Surrogate-model predictions

garnet Y3Al5O12, +5 state of the interstitial Ta atom / ML-estimated HSE06 / activation energy for migration 1.78 eV
LaAlO3, interstitial Mn atom, q = +3, rhombohedral / ML-predicted r2SCAN / long-range migration barrier 1.53 eV
Ga2O3, Ag interstitial, q = +2, β-phase / estimated r2SCAN / energy barrier for diffusion (excluding formation) 0.28 eV
TiO2 in P42/mnm, interstitial Co in charge state +2, rutile / ML-r2SCAN / migration barrier 0.64 eV
GeO2 in P42/mnm, interstitial B atom in the -1 charge state, rutile / ML-HSE06 / migration barrier 1.72 eV
InP, interstitial Mo in the 0 charge state, zinc-blende / ML-r2SCAN / rate-limiting migration barrier 1.12 eV
GaP in F-43m, Ge migration by the interstitial mechanism, zinc-blende, charge +2 / ML-estimated r2SCAN / hopping barrier for long-range diffusion 1.27 eV
Y2O3 in Ia-3, B_int, q = +3, bixbyite / estimated r2SCAN / migration enthalpy 2.02 eV
Sc2O3 in Ia-3, Fe migration by the interstitial mechanism, bixbyite, charge +3 / surrogate HSE06 / migration barrier 1.68 eV
monoclinic HfO2, Re(i) with charge +4 / ML-predicted r2SCAN / rate-limiting migration barrier 2.81 eV
AlAs, N on interstitial sites in the -3 charge state, zinc-blende / ML-estimated r2SCAN / migration barrier 1.56 eV
Al2O3 in R-3c, interstitial arsenic diffusion, corundum, charge 0 / surrogate r2SCAN / kinetic barrier to long-range diffusion 1.55 eV